Values estimated by a neural network for possibly hypothetical materials (not calculations):

[ML-DFT-r2SCAN] B3CdO6Rb in C2/c, #15: average lattice thermal conductivity κL at room temperature without isotope scattering (Boltzmann transport equation, r2SCAN) = 1.5 W/mK
[ML-r2SCAN+U] F24Fe3Pb8 in P-1, #2, 300 K: phonon thermal conductivity of the isotopically pure crystal = 0.7 W/mK
[ML-r2SCAN+U] Ba2AlVO5 in Ima2, at 300 K: phonon thermal conductivity of the isotopically pure crystal = 3 W/mK
[ML-DFT-r2SCAN] BrCeO4U in Cmme, #67, 300 K: phonon thermal conductivity of the isotopically pure crystal = 4 W/mK
[ML-DFT-r2SCAN] Ca3N7V3 in P2/c, #13, 300 K: phonon thermal conductivity of the isotopically pure crystal = 2.4 W/mK
[ML-DFT-r2SCAN] CdCaCl4 in I41cd, temperature: 300: average lattice thermal conductivity κL at room temperature without isotope scattering (Boltzmann transport equation, r2SCAN) = 0.8 W/mK
[ML-r2SCAN+rVV10] ordered Sn0.5Ge0.5S2 in I-4, #82: average lattice thermal conductivity κL at room temperature without isotope scattering (Boltzmann transport equation, r2SCAN) = 4 W/mK
[ML-r2SCAN+U] Al2B2O7V in R32, #155, 300 K: phonon thermal conductivity of the isotopically pure crystal = 8 W/mK
[ML-r2SCAN+rVV10] Cu3ScS3 in P1: average lattice thermal conductivity κL at room temperature without isotope scattering (Boltzmann transport equation, r2SCAN) = 1.3 W/mK
[ML-r2SCAN+rVV10] MnRb2SnTe4 in I4/mcm, #140, temperature: 300: average lattice thermal conductivity κL at room temperature without isotope scattering (Boltzmann transport equation, r2SCAN) = 0.9 W/mK
[ML-DFT-r2SCAN] B3Ga3O13Zn4 in P-43n, #218: average lattice thermal conductivity κL at room temperature without isotope scattering (Boltzmann transport equation, r2SCAN) = 15 W/mK
[ML-DFT-r2SCAN] AgGdO2 in R-3m, #166: average lattice thermal conductivity κL at room temperature without isotope scattering (Boltzmann transport equation, r2SCAN) = 12 W/mK
[ML-r2SCAN+rVV10] MnCdIn2S4 in P63mc, at 300 K: phonon thermal conductivity of the isotopically pure crystal = 3 W/mK
[ML-r2SCAN+rVV10] magnesium dibromide in P-3m1, #164, 300 K: phonon thermal conductivity of the isotopically pure crystal = 5 W/mK
[ML-DFT-r2SCAN] F4La2Se in R-3m, #166, 300 K: phonon thermal conductivity of the isotopically pure crystal = 2.8 W/mK
[ML-DFT-r2SCAN] K4O5Te in P1, #1, 300 K: phonon thermal conductivity of the isotopically pure crystal = 1.2 W/mK